Estimates from a network trained on simulations for real and hypothetical materials (not first-principles results):

[ML-RPBE] B₁₀Cr₄Ti [P6̄m2], (0001) facet: RPBE adsorption energy of S = -2.3 eV
[ML-BEEF-vdW, on RPBE's structures] AsCu₃S₄ [P4̄3m], (110) facet: E_ads(H) from BEEF-vdW = -0.4 eV
[an ML model of the study of adsorption in HSE06+D4 (starting from r2SCAN's structures)] AsMg₂Sc₃ [Immm], (010) facet: energy change on chlorine adsorption using the HSE06 hybrid functional with Grimme's D4 dispersion = -3.0 eV
[ML-r²SCAN] Al₃Fe₂Sn₂ [Cm], (001) facet: r²SCAN adsorption energy of N = -0.4 eV
[ML-RPBE] CCo₂GeN₂Th₂ [Cm], (401̄) facet: RPBE Ead(N₂) = -0.5 eV
[ML-RPBE] AcK₃O₆Sb₂ [P312], (21̄1̄2) facet: RPBE adsorption energy of C = 4.6 eV
[ML-RPBE] B₃IrMo₅P₂ [P4̄b2], (100) facet: RPBE adsorption energy of O = -0.8 eV
[ML-r²SCAN] CrMn₂ [Cmcm], (131) facet: DFT-r2SCAN CO adsorption energy = -1.9 eV
[ML-RPBE] CoPd₇Se₈ [P4̄], (111) facet: RPBE adsorption energy of C = 3.5 eV
[ML-RPBE] VRuRhZn [F-43m], (211) surface: RPBE adsorption energy of O = -1.2 eV
[an ML model of the study of adsorption in HSE06 (starting from r2SCAN's structures)] O₁₂Pa₄Sr₃ [P4/mmm], (001) facet: adsorption energy E_ads of CO calculated with the HSE06 hybrid functional = -0.9 eV
[ML-RPBE] Pd7IrGa2Hf2 [Pmm2], (001) surface: RPBE adsorption energy of H = -0.2 eV
[ML-BEEF-vdW, on RPBE's structures] Au₄SnSr [F4̄3m], (111) facet: BEEF-vdW adsorption energy of CO = -0.7 eV
[ML-RPBE] MgTc [Pm3̄m], (100) facet: RPBE adsorption energy of H = -0.5 eV
[ML-RPBE] Ti12In8GaFe4 [I4/mmm], (301) surface: RPBE adsorption energy of O = -2.6 eV
[ML-RPBE] FeNaO₄W [Pmc2₁], (010) facet: RPBE adsorption energy of O = 0.2 eV